Machine-learning estimates, not calculations

P42/mnm TaO2(101) on Pnma CaH2(011) by estimated r2SCAN+rVV10 (remark: this method failed a lab check: work of separation) → work of interfacial separation 1.62 J m⁻²
Cu(111) [Fm-3m]/ScPt(111) [Pm-3m] stack by estimated r2SCAN+rVV10 → work of interfacial separation 2.95 J m⁻²
NdSb(100) [Fm-3m]/Ru2B3(10-12) [P6_3/mmc] stack by estimated r2SCAN+rVV10 → work of interfacial separation 2.43 J m⁻²
VNi3(112) [I4/mmm]/NbPd3(112) [I4/mmm] stack by estimated r2SCAN+rVV10 → work of interfacial separation 4.37 J m⁻²